Learned estimates of DFT results for possibly hypothetical materials (not simulated directly).

ML-r2SCAN with HSE06's shift predicts that a-Pb–Ti–Te–Bi–O (12.2 at.% Pb, 11.1 at.% Ti, 9.9 at.% Te, 5 at.% Bi and 61.8 at.% O) (remark: a learned potential made the glass; this method failed a lab check) has an estimated band gap energy by the Tauc method of 3.51 eV.

ML-r2SCAN with HSE06's shift predicts that a-SnTe (atomic ratio Sn:Te = 5:95) (remark: a learned potential made the glass; this method failed a lab check) has an estimated band gap energy by the Tauc method of 0.37 eV.

ML-r2SCAN with HSE06's shift gives a-La–Zr–Sr–O (18.7 at.% La, 15.7 at.% Zr, 3 at.% Sr and 62.5 at.% O) (remark: a learned potential made the glass; this method failed a lab check) an estimated band gap energy by the Tauc method of 5.20 eV.

ML-r2SCAN with HSE06's shift predicts that amorphous Ge52Si10S38 (remark: a learned potential made the glass; this method failed a lab check) has an estimated band gap energy by the Tauc method of 0.75 eV.